formula  space group  case  theory  result
monoclinic Au3NiCr7V (001)  P2/m  -  ML-RPBE  energy of adsorption of CO (GGA-RPBE) -0.58 eV
rhombohedral Ir2Ni3Fe5Mn (0001)  R-3m  -  ML-RPBE  C adsorption energy (RPBE) 2.14 eV
monoclinic Nb4BN (001)  P2/m  -  ML-RPBE  energy of adsorption of CO (GGA-RPBE) -2.54 eV
monoclinic AlZnNi3Ca (100)  P2/m  -  ML-r2SCAN  r²SCAN adsorption energy of O -1.64 eV
orthorhombic Ca5Ge4 (001)  Cmce  -  ML-RPBE  N adsorption energy (RPBE) -0.22 eV
monoclinic Ta2O5 (tantala)  C2/c  (31-1) slab  an ML model of the study of adsorption in HSE06 (starting from r2SCAN's structures)  H2O adsorption energy (HSE06) -0.96 eV
CoSn  P6/mmm  (0001) surface  ML-RPBE  Cl adsorption energy (RPBE) -1.26 eV
orthorhombic MoSc2BiO8 (110)  Cmmm  -  an ML model of the study of adsorption in HSE06 (starting from r2SCAN's structures)  oxygen adsorption energy calculated with the HSE06 hybrid functional 3.27 eV
rhombohedral NpTlBr6 (0001)  R-3  -  ML-RPBE  S adsorption energy (RPBE) 1.30 eV
monoclinic Hf6Y2Ba7O24 (001)  P2_1/m  -  an ML model of the study of adsorption in HSE06+D4 (starting from r2SCAN's structures)  adsorption energy ΔE_F calculated with HSE06+D4 0.41 eV
orthorhombic Ag5MgP2 (110)  Immm  -  ML-RPBE  H adsorption energy (RPBE) -0.04 eV
rhombohedral FeHfHo2O6 (01-1-1)  R-3  -  ML-RPBE  O adsorption energy (RPBE) 0.10 eV
tetragonal Mn3Rb4Cl10 (001)  I4/mmm  -  an ML model of the study of adsorption in HSE06 (starting from r2SCAN+rVV10's structures)  oxygen adsorption energy calculated with the HSE06 hybrid functional 2.87 eV
tetragonal CeRa2O4 (104)  I4/mmm  -  an ML model of the study of adsorption in HSE06 (starting from r2SCAN+rVV10's structures)  hydrogen adsorption energy calculated with the HSE06 hybrid functional -0.66 eV
monoclinic AgIr2Cr (10-1)  C2/m  -  ML-r2SCAN  r²SCAN adsorption energy of F -0.80 eV
tetragonal AlPd3Sc4 (110)  P4/mmm  -  ML-RPBE  N adsorption energy (RPBE) -1.77 eV